Machine-learning estimates, not calculations

Q: What does estimated r²SCAN+rVV10 give for HfO2(001) (Pbca) with an orthorhombic HfSi(210) overlayer (remark: this method failed a lab check: work of separation)?
A: The ideal work of separation is 2.1 J m⁻².

Task: estimate the estimated r²SCAN+rVV10 result for Fd-3m NdPt2(100) on I4/mmm Na2HgO2(001) (remark: this method failed a lab check: work of separation).
Answer: ideal work of separation 1.3 J m⁻²

Q: What does estimated r²SCAN+rVV10 give for cubic MgAl2O4(110) with a cubic MgTe2(110) overlayer?
A: The ideal work of separation is 0.9 J m⁻².

Task: estimate the estimated r²SCAN+rVV10 result for orthorhombic PdSi(011) with a monoclinic NbTe2(10-1) overlayer.
Answer: ideal work of separation 0.7 J m⁻²

Q: What does estimated r²SCAN+rVV10 give for W(110)/W-terminated W2B(001) (CuAl2 structure) (remark: this method has passed no lab check, and failed one on pairs that react)?
A: The ideal work of separation is 6.6 J m⁻².

Q: What does estimated r²SCAN+rVV10 give for cubic SrTiO3(100) with an orthorhombic SrNbO3(101) overlayer (remark: this method failed a lab check: work of separation)?
A: The ideal work of separation is 3.3 J m⁻².

Task: estimate the estimated r²SCAN+rVV10 result for Fm-3m KCl(110) on F-43m CuCl(110).
Answer: ideal work of separation 0.3 J m⁻²

Q: What does estimated r²SCAN+rVV10 give for rhombohedral RbTbS2(10-14) with a cubic AuZn(110) overlayer (remark: this method failed a lab check: work of separation)?
A: The ideal work of separation is 0.8 J m⁻².

Q: What does estimated r²SCAN+rVV10 give for rhombohedral Ca2PI(0001) with an orthorhombic Ag5SbS4(010) overlayer?
A: The ideal work of separation is 0.4 J m⁻².

Task: estimate the estimated r²SCAN+rVV10 result for Pnma Cr3C(011) on Fm-3m ThN(100).
Answer: ideal work of separation 3.1 J m⁻²

Task: estimate the estimated r²SCAN+rVV10 result for rhombohedral KPrO2(10-14) with a cubic Nb3Ge(100) overlayer (remark: this method failed a lab check: work of separation).
Answer: ideal work of separation 1.3 J m⁻²

Task: estimate the estimated r²SCAN+rVV10 result for bcc Nb(100) with a cubic Nb3Ge(110) overlayer.
Answer: ideal work of separation 4.5 J m⁻²

Q: What does estimated r²SCAN+rVV10 give for P63/mmc Zr2InN(0001) on Pm-3m CuAu3(111)?
A: The ideal work of separation is 3.7 J m⁻².

Task: estimate the estimated r²SCAN+rVV10 result for tetragonal WSi2(001) with a pyrite-type CuS2(100) overlayer.
Answer: ideal work of separation 1.7 J m⁻²

Q: What does estimated r²SCAN+rVV10 give for PbFCl-type BaHBr(001) with an orthorhombic AuSn4(010) overlayer (remark: this method failed a lab check: work of separation)?
A: The ideal work of separation is 0.3 J m⁻².

Task: estimate the estimated r²SCAN+rVV10 result for hexagonal ZnO(11-20) with a body-centered tetragonal In(110) overlayer (remark: this method failed a lab check: work of separation).
Answer: ideal work of separation 1.1 J m⁻²

Task: estimate the estimated r²SCAN+rVV10 result for orthorhombic Sn2S3(001) with a tetragonal Ba2OTe(001) overlayer.
Answer: ideal work of separation 0.4 J m⁻²

Q: What does estimated r²SCAN+rVV10 give for orthorhombic ZrGe2(021) with a cubic LaNi2(111) overlayer?
A: The ideal work of separation is 2.5 J m⁻².

Task: estimate the estimated r²SCAN+rVV10 result for tetragonal La2O2Te(101) with a tetragonal CuInSe2(110) overlayer.
Answer: ideal work of separation 0.5 J m⁻²

Q: What does estimated r²SCAN+rVV10 give for cubic Li2Se(111) with a hexagonal CaIn2P2(0001) overlayer?
A: The ideal work of separation is 0.6 J m⁻².

Q: What does estimated r²SCAN+rVV10 give for Pt3Sn(111)/GeO2(100) (rutile structure) (remark: this method failed a lab check: a work of adhesion's change between two substrates)?
A: The ideal work of separation is 0.5 J m⁻².

Task: estimate the estimated r²SCAN+rVV10 result for Mn5Si3-type Y5Si3(10-10) with a tetragonal Ni3P(100) overlayer.
Answer: ideal work of separation 3.7 J m⁻²

Q: What does estimated r²SCAN+rVV10 give for Pm-3m HoTl(110) on Fd-3m LaPt2(110)?
A: The ideal work of separation is 2.9 J m⁻².

Q: What does estimated r²SCAN+rVV10 give for Fm-3m TaN(100) on Pnma TiSi(001)?
A: The ideal work of separation is 2.6 J m⁻².